{"compound": "lanthanum copper germanide (LaCuGe)", "space_group": "P63mc, hexagonal", "method": "ML-DFT-r2SCAN", "maximum plasma energy ħω_p [eV]": 1.89}
{"compound": "MoRhZn6", "space_group": "P4/mmm", "method": "ML-DFT-r2SCAN", "maximum plasma energy ħω_p [eV]": 4.25}
{"compound": "VNiZnAg", "space_group": "Pmmm", "method": "ML-DFT-r2SCAN", "maximum plasma energy ħω_p [eV]": 3.93}
{"compound": "Ag3Cl3F", "space_group": "Cmcm, orthorhombic", "method": "ML-r2SCAN+rVV10", "maximum plasma energy ħω_p [eV]": 3.39}
{"compound": "YSiAl3", "space_group": "Pbcm, orthorhombic", "method": "ML-DFT-r2SCAN", "maximum plasma energy ħω_p [eV]": 4.84}
{"compound": "W6Nb2Au", "space_group": "C2/m", "method": "ML-DFT-r2SCAN", "maximum plasma energy ħω_p [eV]": 4.28}
{"compound": "Mn3Co4In intermetallic", "space_group": "Cmce, orthorhombic", "method": "ML-DFT-r2SCAN", "maximum plasma energy ħω_p [eV]": 3.47}
{"compound": "SrCaGa4Sb4", "space_group": "R-3m", "method": "ML-r2SCAN+rVV10", "maximum plasma energy ħω_p [eV]": 0.87}
{"compound": "Ta2NbW intermetallic", "space_group": "P63/mcm, hexagonal", "method": "ML-DFT-r2SCAN", "maximum plasma energy ħω_p [eV]": 7.70}
{"compound": "KScCuRh3 intermetallic", "space_group": "R3m, rhombohedral", "method": "ML-DFT-r2SCAN", "maximum plasma energy ħω_p [eV]": 4.04}
{"compound": "Ti4CSn2", "space_group": "Pbam, orthorhombic", "method": "ML-DFT-r2SCAN", "maximum plasma energy ħω_p [eV]": 2.82}
{"compound": "calcium silver phosphide (CaAg4P2)", "space_group": "R-3m, rhombohedral", "method": "ML-DFT-r2SCAN", "maximum plasma energy ħω_p [eV]": 1.70}
{"compound": "Fe2Ge", "space_group": "Pnma", "method": "ML-DFT-r2SCAN", "maximum plasma energy ħω_p [eV]": 5.05}
{"compound": "La3CuGa2 intermetallic", "space_group": "Pnma, orthorhombic", "method": "ML-DFT-r2SCAN", "maximum plasma energy ħω_p [eV]": 1.79}
{"compound": "magnesium palladium silicide (Mg8PdSi2)", "space_group": "Immm, orthorhombic", "method": "ML-DFT-r2SCAN", "maximum plasma energy ħω_p [eV]": 4.38}
{"compound": "Au3Sb2N2", "space_group": "P-1, triclinic", "method": "ML-r2SCAN+rVV10", "maximum plasma energy ħω_p [eV]": 4.51}
{"compound": "lithium yttrium oxide (LiY2O3)", "space_group": "Immm, orthorhombic", "method": "ML-DFT-r2SCAN", "maximum plasma energy ħω_p [eV]": 5.20}
{"compound": "Cr2WCo9 intermetallic", "space_group": "P4/mmm, tetragonal", "method": "ML-DFT-r2SCAN", "maximum plasma energy ħω_p [eV]": 3.93}
{"compound": "BaIr2BP", "space_group": "I4mm", "method": "ML-DFT-r2SCAN", "maximum plasma energy ħω_p [eV]": 3.39}
{"compound": "TbSn2Te8Mo6S3", "space_group": "R-3", "method": "ML-DFT-r2SCAN", "maximum plasma energy ħω_p [eV]": 1.42}
{"compound": "strontium palladium carbide (Sr8PdC4)", "space_group": "R-3m, rhombohedral", "method": "ML-r2SCAN+rVV10", "maximum plasma energy ħω_p [eV]": 1.69}
{"compound": "Mg2Zn9Au intermetallic", "space_group": "P4/mmm, tetragonal", "method": "ML-DFT-r2SCAN", "maximum plasma energy ħω_p [eV]": 8.47}
{"compound": "Sr3Sn2Pd4 intermetallic", "space_group": "C2/m, monoclinic", "method": "ML-DFT-r2SCAN", "maximum plasma energy ħω_p [eV]": 5.01}
{"compound": "NiRhAu3", "space_group": "Cmcm", "method": "ML-DFT-r2SCAN", "maximum plasma energy ħω_p [eV]": 4.57}
{"compound": "MnTi11Si3B18C", "space_group": "Cm, monoclinic", "method": "ML-DFT-r2SCAN", "maximum plasma energy ħω_p [eV]": 2.97}
{"compound": "PtAl4Au intermetallic", "space_group": "Immm, orthorhombic", "method": "ML-DFT-r2SCAN", "maximum plasma energy ħω_p [eV]": 7.27}
{"compound": "Ti3In3Al2", "space_group": "P-62m", "method": "ML-DFT-r2SCAN", "maximum plasma energy ħω_p [eV]": 2.63}
{"compound": "Sr3MgGe", "space_group": "P21/m", "method": "ML-r2SCAN+rVV10", "maximum plasma energy ħω_p [eV]": 2.18}
{"compound": "CaPd2Al intermetallic", "space_group": "P4/mmm, tetragonal", "method": "ML-DFT-r2SCAN", "maximum plasma energy ħω_p [eV]": 6.47}
{"compound": "GeTa2Ni4", "space_group": "I4/mmm, tetragonal", "method": "ML-DFT-r2SCAN", "maximum plasma energy ħω_p [eV]": 4.13}
{"compound": "Cu15Zn4In intermetallic", "space_group": "P4/mmm, tetragonal", "method": "ML-DFT-r2SCAN", "maximum plasma energy ħω_p [eV]": 8.31}
{"compound": "Au2PtGa2Al3Ba2", "space_group": "I-4m2, tetragonal", "method": "ML-DFT-r2SCAN", "maximum plasma energy ħω_p [eV]": 5.10}